# Output of a DFT surrogate for possibly hypothetical materials

With ML-HSE06 + spin-orbit coupling, we obtain for the interface of In0.25Ga0.75As0.1875Sb0.8125 with Al0.125Ga0.875As0.375Sb0.625 on InP(001) (remark: this method failed a lab check) a conduction band offset Ec(Al0.125Ga0.875As0.375Sb0.625) − Ec(In0.25Ga0.75As0.1875Sb0.8125) of 0.07 eV.

With ML-r²SCAN+rVV10 with HSE06 band edges, we obtain for the CuAu(101)/Y2Si2O7(110) (thortveitite type) interface a Schottky barrier Φn of 2.89 eV.

Calculations on LaOs6Sc6Sn2SrTi2 [Pmm2] with ML-r²SCAN yield a formation energy of -0.55 eV per atom.

Calculations on the interface between Hf2Au and GaN(0001) with ML-r²SCAN with HSE06 band edges (remark: this method failed a lab check) yield a Schottky barrier Φn of 0.94 eV.